- SnNbO3 in P21/c: ML-r2SCAN+rVV10 shear modulus 36.4 GPa
- AlSc5Ge2 in I4/mcm: ML-r²SCAN plasma frequency 1.81 eV
- Ba3Be on amorphous SiO2: ML-r²SCAN (remark: a learned potential made the glass; this method failed a lab check) effective work function 2.82 eV
- Eu/3C-SiC (001) stack: ML-r²SCAN areal energy density of the interface 0.99 J m-2
- CoSb on amorphous HfO2 with 7 O/nm² between them: ML-r²SCAN (remark: a learned potential made the glass; this method failed a lab check) effective work function 5.26 eV
- (11-20) Zr2AlScN2 surface in P63/mmc: ML-r²SCAN γ_surf 1.86 J m-2
- In7AsN8 in R3: ML-r2SCAN+rVV10 estimated E_g 0.47 eV
- WBaO4-II, temperature: 300: ML-r²SCAN isotopically pure average lattice thermal conductivity at 300 K (r2SCAN, BTE) 1.16 W m⁻¹ K⁻¹
- Al2Si2O7 in P21/c, interstitial F atom (F_{i}): an ML model of the study of a defect (r2SCAN, against HSE06's band edges) (remark: further charges may be stable) formation energy of the defect with the Fermi level at mid-gap, under growth conditions that favour it 1.51 eV
- amorphous As45Ta30La25 oxide: an ML model of a learned potential dens. 5.51 g cm⁻³
- a-Ta50B35Cu15: ML-r²SCAN (remark: a learned potential made the glass) dens. 13.32 g cm⁻³
- NbNi3/Si (001) stack, with interfacial Li: ML-r2SCAN with HSE06 band edges (remark: this method failed a lab check) electron barrier height 0.45 eV
- InYSrS4 in Pnma: ML-r²SCAN E_form -1.86 eV/atom
- Ga0.75In0.25P/Al0.4375In0.5625P heterojunction grown on GaAs(110): ML-HSE06+SOC (remark: this method failed a lab check) conduction-band edge of In0.5625Al0.4375P above that of In0.25Ga0.75P -0.06 eV
- RuAl (100) [Pm-3m] covered by Ag2ZnSnS4 (001) [I-42m]: ML-r2SCAN+rVV10 (remark: this method failed a lab check) work of interfacial separation 3.20 J m-2
- Sr (111) on a TiAl-ended Ti3AlN (111) (antiperovskite type) substrate: ML-r2SCAN+rVV10 (remark: this method failed a lab check) work of separation (WoS) 1.93 J m-2